Neural-network predictions for real and hypothetical materials:

Compound	System	Method	Solution energy referenced to the solute's elemental chemical potential [eV]
A15 W	Sn as a dilute alloying solute	ML-r2SCAN meta-GGA	1.64